Estimates, from a fitted model

# ML-estimated band gap [eV]
GdBiS3 = 1.06
Zn5.82Mn0.18S5Cl2 = 2.87
SrP2Bi2Se9 = 1.29
NaAuSe2O8 = 2.60
AgInSiSe4 = 2.17
LaGa2O3 = 2.80
Zr3SnPdSe9 = 0.71
BiOCl0.47I0.53 = 1.93
CuSbPbS0.67Se2.33 = 0.93
Rb2SnI2Br4 = 1.88
Sr0.1Eu0.9O = 1.22
RbGa5Hg4S12 = 2.56
Hg3AsSe4Pt = 1.20
Cu2Cd0.95Hg0.05GeS4 = 1.90
Sr2.7La1.2Fe0.02Ir0.98O7.35 = 1.13
Ca3Al1.42Eu0.58Si3O12 = 4.67